Machine-learning estimates, not calculations

estimated r2SCAN+rVV10 predicts that the cubic Ir (100)/cubic SrTiO3 (100) interface (remark: this method failed a lab check: work of separation) has an ideal work of separation of 2.94 J/m2.

estimated r2SCAN+rVV10 gives R-3 Pd20Te7(11-20) on Fm-3m Rh2P(111) an ideal work of separation of 2.5 J/m2.

estimated r2SCAN+rVV10 predicts that the hexagonal Zr (0001)/L12 ThRh3 (111) interface has an ideal work of separation of 4.4 J/m2.

estimated r2SCAN+rVV10 gives FeB-type TiB (101) covered by Cu (001) (remark: this method has passed no lab check, and failed one on pairs that react) an ideal work of separation of 3.2 J/m2.